Surrogate-model predictions

We ran ML-r2SCAN+rVV10 on body-centered cubic Na(100) with an orthorhombic IrSi(101) overlayer and found that its work of separation is 1.53 J/m².
We ran ML-r2SCAN+rVV10 on orthorhombic BaZnF$_{4}$(010) with a hexagonal LiPd(0001) overlayer (remark: this method failed a lab check: work of separation) and found that its work of separation is 0.78 J/m².
We ran ML-r2SCAN+rVV10 on orthorhombic P$_{2}$O$_{5}$(100) with a tetragonal TiAl(101) overlayer (remark: this method failed a lab check: work of separation) and found that its work of separation is 0.75 J/m².
We ran ML-r2SCAN+rVV10 on cubic TaC(100) with a monoclinic TiO(20$\bar{1}$) overlayer and found that its work of separation is 1.91 J/m².
When rhombohedral Bi(0001) with a tetragonal Nb$_{3}$B$_{2}$(111) overlayer is calculated with ML-r2SCAN+rVV10, the work of separation is 2.02 J/m².
We ran ML-r2SCAN+rVV10 on orthorhombic LaOS(110) with a cubic Ge(111) overlayer and found that its work of separation is 0.95 J/m².
We ran ML-r2SCAN+rVV10 on orthorhombic Ru$_{2}$Si(100) with a perovskite Ti$_{3}$AlN(110) overlayer and found that its work of separation is 6.3 J/m².
We ran ML-r2SCAN+rVV10 on cubic Mg$_{2}$Ge(111) with a tetragonal TiGa$_{3}$(001) overlayer (remark: this method failed a lab check: work of separation) and found that its work of separation is 1.52 J/m².
We ran ML-r2SCAN+rVV10 on R-3m Ba3P2O8(0001) on R-3m Sb2Te3(0001) and found that its work of separation is 0.25 J/m².
When rhombohedral Pt$_{3}$Te$_{4}$(0001) with a D019 Ti$_{3}$Al(0001) overlayer is calculated with ML-r2SCAN+rVV10, the work of separation is 2.08 J/m².
We ran ML-r2SCAN+rVV10 on Fm-3m YSe(100) on P63/mmc MnTe(10-10) (remark: this method failed a lab check: work of separation) and found that its work of separation is 0.71 J/m².
When hexagonal Si$_{3}$N$_{4}$(10$\bar{1}$0) with a cubic SrPd$_{2}$(111) overlayer is calculated with ML-r2SCAN+rVV10 (remark: this method failed a lab check: work of separation), the work of separation is 2.38 J/m².
When cubic LuPd(111) with a cubic CoAl(110) overlayer is calculated with ML-r2SCAN+rVV10, the work of separation is 3.25 J/m².
When fcc Cu(111) with a trigonal Ti$_{2}$O(01$\bar{1}$1) overlayer is calculated with ML-r2SCAN+rVV10, the work of separation is 3.14 J/m².
When a tetragonal Ti5Si4 (101)/cubic Tl2PtCl6 (100) junction is calculated with ML-r2SCAN+rVV10 (remark: this method failed a lab check: work of separation), the work of separation is 1.22 J/m².
When tetragonal AlGaAs$_{2}$(100) [zincblende (110)] with a hexagonal Nb$_{3}$Se$_{4}$(10$\bar{1}$0) overlayer is calculated with ML-r2SCAN+rVV10 (remark: this method failed a lab check: work of separation), the work of separation is 0.97 J/m².
We ran ML-r2SCAN+rVV10 on Cmcm TiSi2(021) on P6/mmm BaAg5(11-21) and found that its work of separation is 1.89 J/m².
We ran ML-r2SCAN+rVV10 on orthorhombic YF$_{3}$(010) with a monoclinic Y$_{2}$SiO$_{5}$(10$\bar{1}$) overlayer and found that its work of separation is 1.01 J/m².
We ran ML-r2SCAN+rVV10 on orthorhombic Ag$_{3}$AsS$_{4}$(110) with a tetragonal Ti$_{5}$Se$_{4}$(110) overlayer (remark: this method failed a lab check: work of separation) and found that its work of separation is 1.02 J/m².
We ran ML-r2SCAN+rVV10 on rhombohedral CuRhO$_{2}$(01$\bar{1}$2) with a cubic TiC(100) overlayer (remark: this method failed a lab check: work of separation) and found that its work of separation is 2.72 J/m².
We ran ML-r2SCAN+rVV10 on Bi(0001) on PbF$_{2}$(110) (remark: this method failed a lab check: a work of adhesion's change between two substrates) and found that its work of separation is 0.24 J/m².
When tetragonal NbAs(101) with an orthorhombic CaTi$_{2}$O$_{4}$(010) overlayer is calculated with ML-r2SCAN+rVV10, the work of separation is 2.22 J/m².
When P4/mmm FeNi(101) on Fddd RuAl2(111) is calculated with ML-r2SCAN+rVV10 (remark: this method failed a lab check: work of separation), the work of separation is 3.11 J/m².
When P-6m2 WC(10-10) on Fm-3m Fe3Al(100) is calculated with ML-r2SCAN+rVV10, the work of separation is 6.06 J/m².
We ran ML-r2SCAN+rVV10 on β-Co(100) with a tetragonal V$_{3}$B$_{2}$(110) overlayer and found that its work of separation is 5.77 J/m².
We ran ML-r2SCAN+rVV10 on cementite-type Cr$_{3}$C(010) with a cubic LaSe(100) overlayer and found that its work of separation is 2.72 J/m².
When CuPd(110) on BaSO$_{4}$(100) is calculated with ML-r2SCAN+rVV10 (remark: this method failed a lab check: a work of adhesion's change between two substrates), the work of separation is 0.64 J/m².
We ran ML-r2SCAN+rVV10 on rhombohedral KYS$_{2}$(10$\bar{1}$4) with an anti-ThCr2Si2-type Gd$_{2}$BiO$_{2}$(103) overlayer (remark: this method failed a lab check: work of separation) and found that its work of separation is 1.03 J/m².
We ran ML-r2SCAN+rVV10 on hexagonal MoP(0001) with a body-centered cubic Mo(100) overlayer and found that its work of separation is 5.38 J/m².
We ran ML-r2SCAN+rVV10 on orthorhombic K$_{2}$PtS$_{2}$(011) with a H-phase Ti$_{2}$AlN(0001) overlayer (remark: this method failed a lab check: work of separation) and found that its work of separation is 1.77 J/m².
We ran ML-r2SCAN+rVV10 on rhombohedral CaUO$_{4}$(01$\bar{1}$2) with a cubic LaN(100) overlayer and found that its work of separation is 1.17 J/m².
We ran ML-r2SCAN+rVV10 on P63/mmc Cd(0001) on Fm-3m YB12(111) and found that its work of separation is 1.76 J/m².